# A fitted model's guesses for materials that may not exist (not calculations)

According to ML-DFT-r2SCAN, Ac<sub>3</sub>YAl<sub>3</sub>InN<sub>8</sub> in Pm, #6 has a static k value of 25.3.
At the ML-DFT-r2SCAN level, amorphous Mo<sub>23</sub>Si<sub>35</sub>C<sub>25</sub>N<sub>17</sub> (at.%, mass density 2.510 g cm⁻³) (remark: a learned potential made the glass) shows an ε<sub>s</sub> of 14.6.
At the ML-DFT-r2SCAN level, Zr<sub>3</sub>La/a-HfO<sub>2</sub> (remark: a learned potential made the glass) shows an ideal work of separation with unrelaxed surfaces of 3.07 J/m^2.
At the ML-DFT-r2SCAN level, GdYS<sub>3</sub> in Pnma, #62 shows a formation energy of -2.38 eV per atom.
According to ML-r2SCAN+rVV10, SbCuTe<sub>2</sub> in Pnma, #62 has a static k value of 44.7.
At the ML-r2SCAN+rVV10 with HSE06 band edges level, hydrogen in an interstitial position in Bi<sub>2</sub>Te<sub>2</sub>S in R-3m, #166 (at the chemical potential limit most favorable to the defect) (remark: further charges may be stable) shows a formation energy (E<sub>F</sub> = E<sub>g</sub>/2) of 1.35 eV.
According to ML-DFT-r2SCAN, amorphous Si44Ta28La23Ti5 oxide (remark: a learned potential made the glass) has a formation energy of -3.13 eV per atom.
At the ML-r2SCAN+rVV10 level, As27P9F4 in P6322 shows a predicted E<sub>gap</sub> of 1.16 eV.